Machine-learning estimates, not calculations

ML-r²SCAN+rVV10 gives the LuPd (110)/Ir (100) interface a work of separation of 4.6 J m-2.